Machine-learning estimates, not calculations

We ran ML-HSE06 on Ca at a site normally held by Mo and the C_S substitutional defect side by side in bulk 2H-MoS2 and found that its energy gain upon C_S(0) + Ca_Mo(0) → C_S–Ca_Mo(0) is 1.43 eV. We ran ML-HSE06 on the W_Ga-Li_i complex in β-Ga2O3 and found that its binding energy (positive if they attract) (Fermi level at the host's own trapped hole's level) is -1.01 eV. We ran ML-HSE06 on a complex of Ta at a Zn site and a S vacancy in cubic ZnS and found that its binding energy of the 0 complex is 1.16 eV. We ran ML-predicted HSE06 on the V_O-Cu_i pair in HfZrO4 (space group Pc) (an ordered alloy) and found that its binding energy associated with v_O(+2) + Cu_i(+2) → v_O–Cu_i(+4) is -0.28 eV.